Calculated results with some random noise added

compound; symmetry; system; method; remark; result
HfO2; Pca21; F on O's site next to a vacancy of O; approximate DFT-HSE06; -; binding energy E_b (E_F = E_v + E_g/2, > 0 is attractive) -0.09 eV
4H-CSi; P6_3mc; silicon-site aluminum paired with carbon-site chlorine; approximate DFT-HSE06; -; binding energy E_b (Al(Si)^- + Cl(C)^3+ -> (Al(Si)-Cl(C))^2+, > 0 is attractive) 1.8 eV
hexagonal La2O3; P-3m1; Si on La's site next to a vacancy of O; approximate DFT-HSE06; -; binding energy E_b (Si(La)^- + V(O)^0 -> (Si(La)-V(O))^-, > 0 is attractive) 0.37 eV
hexagonal GaN; -; gallium-site aluminum paired with the fluorine interstitial; approximate DFT-HSE06; "Al_Ga–F_i can rearrange into a lower defect; F_i can rearrange into a lower defect"; binding energy E_b (neutral pair from neutral constituents, > 0 is attractive) -0.11 eV
α-Al2O3; R-3c; aluminum-site magnesium paired with aluminum-site titanium; approximate DFT-HSE06; -; binding energy E_b (Mg(Al)^- + Ti(Al)^- -> (Mg(Al)-Ti(Al))^2-, > 0 is attractive) -0.4 eV
GaInO4Zn; P2/m; oxygen-site fluorine paired with indium-site tin, atomically ordered alloy; approximate DFT-HSE06; -; binding energy E_b (n-type limit, E_F = E_c, > 0 is attractive) -0.88 eV
diamond cubic Si; Fd-3m; Ge on Si's site next to interstitial Si; approximate DFT-HSE06; -; binding energy E_b (Ge(Si)^0 + Si(i)^0 -> (Ge(Si)-Si(i))^0, > 0 is attractive) 0.01 eV
diamond (C); -; substitutional germanium paired with substitutional silicon; approximate DFT-HSE06; -; binding energy E_b (Ge(C)^0 + Si(C)^0 + h⁺ -> (Ge(C)-Si(C))^+, > 0 is attractive) -2.35 eV